ML-r2SCAN+U predicts that CuCo2O3 (R3m) has a hole effective mass of 3.4 m0.